Neural-network predictions for known or invented materials (not first-principles results):

Formula	Space group	Case	Functional	Remark	Result
CuAu(101) deposited on NbN(001)	-	-	ML-r2SCAN+rVV10	this method failed a lab check	work of separation W$_{sep}$ 2.00 J/m^2
Ni$_{6}$SiSe$_{2}$	Pm	-	ML-r²SCAN	-	predicted band gap 0.00 eV
R$\bar{3}$m Al$_{4}$C$_{3}$(0001)/Fd$\bar{3}$m La$_{2}$Zr$_{2}$O$_{7}$(110) interface	-	-	ML-r2SCAN+rVV10 with HSE06 band edges	-	VBM of Al$_{4}$C$_{3}$ relative to La$_{2}$Zr$_{2}$O$_{7}$ 2.89 eV
Ti$_{3}$Mo gate electrode on a-SiO$_{2}$	-	-	ML-r²SCAN	a learned potential made the glass; this method failed a lab check	effective workfunction Φ$_{eff}$ 3.76 eV
TlPrW$_{2}$O$_{8}$	Pbcn	-	ML-r²SCAN	-	formation energy -2.54 eV per atom
K$_{2}$PdSe$_{2}$	Immm	neutral vacant Se site (Va$_\text{Se}$), Se-rich regime	ML-r²SCAN	-	E$_{form}$ 2.71 eV
ZnO(000$\bar{1}$)–PdSn$_{3}$ interface	-	-	ML-r2SCAN with HSE06 band edges	this method failed a lab check	Schottky barrier Φ$_{n}$ 0.27 eV
PdTiTe4	P2/m	-	ML-r2SCAN+rVV10	-	predicted band gap 0.00 eV
Sr4MgO5	I4/m	(310) surface, from the bulk band edges	ML-HSE06	-	ionisation energy 4.44 eV
Sr-B-Si-O glass (cation ratio Sr:B:Si = 42:33:25)	-	-	ML-r2SCAN+rVV10	a learned potential made the glass	volumetric mass density 3.42 g/cm³
Cu$_{4}$MnS$_{4}$ (100) surface	P$\bar{4}$3m	-	ML-r²SCAN	-	E$_{surf}$ 0.44 J/m^2
amorphous Al40Si39Ti21 oxide	-	-	ML-r²SCAN	a learned potential made the glass	predicted band gap E$_{g}$ including band-tail states 3.09 eV
Nb-doped SiO$_{2}$ glass (12 cation % Nb)	-	-	ML-r2SCAN+rVV10	a learned potential made the glass	ΔE$_{form}$ -2.96 eV per atom
Sc$_{4}$Ni$_{3}$Ru	P4/mmm	-	ML-r²SCAN	-	rigidity modulus 54 GPa
PdBaO$_{3}$	P2$_{1}$/m	Pd self-interstitial (Pd$_\text{i}$)	ML-r2SCAN+rVV10 with HSE06 band edges	further charges may be stable	ε(0/-) − E$_{v}$ 1.91 eV
MgCd$_{2}$P$_{2}$	P3m1	Mg-on-Cd antisite (Mg$_\text{Cd}$)	ML-r2SCAN+rVV10 with HSE06 band edges	further charges may be stable	ε(+/0) − E$_{v}$ 0.01 eV